Output of a DFT surrogate for materials that may not exist (not first-principles results).

Crystal & Symmetry & Case & Method & Remark & Result \\
\hline
amorphous Ge23Sb7S58Se12 & - & - & an ML model of a learned potential & - & density 2.94 g/cm³ \\
Ga$_3$Se$_4$ & P$\bar{1}$, No. 2 & (010) facet, from the bulk band edges & ML-DFT-HSE06 & - & ionization potential 5.88 eV \\
InGePt$_2$Se$_3$ & P6$_3$/mmc, No. 194 & - & ML-r2SCAN+rVV10 & - & formation energy -0.43 eV/atom \\
MgAsSSe & P2$_1$/c, No. 14 & (100) facet & ML-DFT-r2SCAN & - & ionization potential 5.36 eV \\
Na$_8$Li$_4$Ac$_2$AlAs$_7$ & Cmmm, No. 65 & (131) facet & ML-DFT-r2SCAN & - & surface energy 0.59 J/m2 \\
I-42m NiSi3P4(102) on P21 AsS2(100) & - & - & ML-r2SCAN+rVV10 with HSE06 band edges & - & valence offset (film less substrate) 0.83 eV \\
Ba7BiIr2Pd2 & Pmc21 & (010) surface & ML-r2SCAN+rVV10 & - & work function 2.21 eV \\
NbV$_5$Pt$_3$ & C2/m, No. 12 & (111) facet & ML-DFT-r2SCAN & - & work function 4.07 eV \\
Pb(111)/GaTe monolayer junction & - & - & ML-r2SCAN+rVV10 & - & unrelaxed work of separation 0.33 J/m² \\
Si$_{0.67}$B$_{0.28}$Mg$_{0.05}$O$_{1.81}$ glass & - & - & ML-r2SCAN+rVV10 & a learned potential made the glass & Young's modulus 52.4 GPa \\
ScO(OH) & Pmn21 & (110) surface & ML-r2SCAN+rVV10 & - & surface energy 1.13 J/m2 \\
AgH2As3O9 & P-1 & - & ML-DFT-r2SCAN & without LO-TO splitting & highest zone-center phonon 2947 cm-1 \\
Al$_{0.53}$Y$_{0.31}$Hf$_{0.16}$O$_{1.58}$ glass & - & - & ML-r2SCAN+rVV10 & a learned potential made the glass & Young's modulus 133 GPa \\
Fe$_3$CoSi$_8$Sn$_4$O$_{24}$ & Iba2, No. 45 & - & ML-r2SCAN+U & - & electron effective mass 5.1 m_e \\
a-SiO$_2$/(Sn,P)O$_x$/a-HfO$_2$ (Sn:P = 75:25 in the interlayer) & - & - & ML-DFT-r2SCAN & a learned potential made the glass; this method failed a lab check; the HfO2 is largely crystalline & threshold shift -0.159 V \\
MgIn$_2$As$_2$ & R$\bar{3}$m, No. 166 & - & ML-r2SCAN+rVV10 & - & plasma frequency 1.47 eV \\
CsCuYTe$_3$ & P2$_1$/m, No. 11 & - & ML-r2SCAN+rVV10 & - & plasma frequency 1.82 eV \\
SrCuScS$_3$ & Cmcm, No. 63 & (110) facet & ML-DFT-r2SCAN & - & ionization potential 4.67 eV \\
YMoAlC & C2/m, No. 12 & - & ML-DFT-r2SCAN & - & formation energy -0.42 eV/atom \\
Mg$_4$TeSe$_2$S & P$\bar{4}$m2, No. 115 & - & ML-r2SCAN and r2SCAN+rVV10 & - & electronic permittivity 4.38 \\
Ga$_{35}$BS$_{36}$ & P3m1, No. 156 & - & ML-HSE06+D3 & - & estimated band gap 2.41 eV \\
amorphous W50Cu50 & - & - & ML-DFT-r2SCAN & a learned potential made the glass; the modulus is about 15% above a fully relaxed glass's & Young's modulus 151 GPa \\
HfNi$_2$Ga/H-terminated diamond(001) interface & - & - & ML-r2SCAN with HSE06 band edges & this method failed a lab check & electron barrier 4.91 eV \\
NdAgS$_2$ & P2$_1$/c, No. 14 & vacant silver site (Va$_{Ag}$) & ML-r2SCAN with HSE06 band edges & further charges may be stable; 4f levels left out & transition level above valence band (0/-1) 0.03 eV \\
TaPt$_2$/N-terminated diamond(001) interface & - & - & ML-r2SCAN with HSE06 band edges & this method failed a lab check & electron barrier 3.40 eV \\
Pna2$_1$ ZnGeN$_2$(010)/F$\bar{4}$3m BeTe(110) heterojunction & - & - & ML-r2SCAN+rVV10 with HSE06 band edges & - & valence offset (film less substrate) -1.60 eV \\
Al$_{0.54}$Si$_{0.32}$Sc$_{0.14}$O$_{1.66}$ glass & - & - & an ML model of a learned potential & - & density 2.77 g/cm³ \\
Y$_6$AlAg$_7$Ir & Cmmm, No. 65 & - & ML-DFT-r2SCAN & - & formation energy -0.38 eV/atom \\
C$_{10}$H$_{12}$IN$_3$O & P$\bar{1}$, No. 2 & (01$\bar{1}$) facet & ML-r2SCAN+rVV10 & - & ionization potential 5.39 eV \\
Y$_5$Ge$_3$/SiGe(110) interface & - & - & ML-r2SCAN with HSE06 band edges & this method failed a lab check & electron barrier 0.53 eV \\
VB2 on AlGaN2(000-1) & - & - & ML-r2SCAN with HSE06 band edges & this method failed a lab check & electron barrier 1.65 eV \\
R-3c PrAlO3(0001) on F-43m BAs(110) & - & - & ML-r2SCAN+rVV10 with HSE06 band edges & 4f levels left out & valence offset (film less substrate) -3.91 eV \\